orthorhombic Pb$_{2}$In$_{4}$Nb$_{3}$Ti$_{2}$S$_{14}$ [Cmmm] | ML-r²SCAN | bulk modulus: 57 GPa
orthorhombic Rb$_{9}$ZnIn$_{4}$O$_{14}$H$_{4}$F$_{4}$ [C222] | ML-GW (G0W0@HSE06) | estimated E$_{gap}$: 4.13 eV
triclinic Ga$_{2}$Zn$_{3}$CdAg$_{2}$S$_{8}$ [P1], Zn-site Li (Li$_\text{Zn}$) | ML-r2SCAN with HSE06 band edges (remark: further charges may be stable) | acceptor ionization energy (0/-1): 0.28 eV
tetragonal Hg$_{5}$Cd$_{3}$Mg$_{2}$Te$_{10}$ [P$\bar{4}$m2] | ML-r2SCAN+rVV10 | bulk modulus: 42.0 GPa